Estimates, from a fitted model

For each compound: ML-estimated formation enthalpy [eV/atom]; ML-estimated average volume per atom [Å³]; ML-estimated Youngs modulus [GPa]; ML-estimated thermal conductivity [W/(m K)]; ML-estimated modulus of compression [GPa]
W3Bi5.6Dy1.4: -0.08 24.3 94 6.1 83
Ag15P4S16Br3: -0.31 21.6 29.2 0.254 39.1
V2Fe3W13: 0.02 14.79 356 14.7 309
EuI3: -1.5 39.8 22.1 0.95 17.0
NI3 (space group P6_3, #173): 0.34 37.2 13.3 1.05 8.4
Ce2N3O: -2.1 13.24 206 8.1 175
HfMo13: -0.03 15.86 309 82 254
Sr2TlCa0.2Cu0.8O5.24: -2.0 14.23 113 1.66 108
PdCd2: -0.35 20.1 71 84 84
RbAgSe: -0.79 28.4 36.9 0.88 28.1
Cs2Cu3: 0.10 32.9 17.1 17.5 14.6
Pr3Zn22: -0.29 16.88 134 25.0 82
As2Ni3 (space group Ia-3, #206): -0.31 13.23 133 14.9 146
MoO4Si (space group I4_1/amd, #141): -2.5 10.33 270 10.5 196
SrMnFeO4F: -2.4 11.92 134 2.71 111
Zn1.43HfAl1.57 (space group Pm-3m, #221): -0.45 16.57 183 48.5 106
NdHf3F15: -4.1 14.14 92 2.12 65
Hf2Pt: -0.9 19.46 156 12.5 166
FeHf: -0.29 15.66 239 57 163
Co2.33Rh0.67O4: -1.3 10.01 160 6.0 188
CsFe2: 0.28 28.9 25.4 5.3 22.7
Mo1.4F0.6: -0.71 13.72 180 12.4 225
Cs2PbI6: -1.1 45.8 13.6 0.329 10.5
Zr3Te5: -1.1 28.2 70 4.70 41.9
CSN: 0.50 17.87 14.2 4.46 8.4
K8BaSeO8: -1.8 20.0 37.2 0.96 35.2
CsKO: -1.3 26.1 22.7 1.16 24.6
CeP2 (space group Cmce, #64): -1.2 21.4 120 3.13 79
Li3Br3N4O15: -0.60 13.61 30.9 1.50 21.1
BaMgSiC2O8: -2.6 11.93 97 2.06 70
GdCu3: -0.17 16.64 82 25.9 83
Er2Tc2O7: -2.8 11.90 230 3.18 186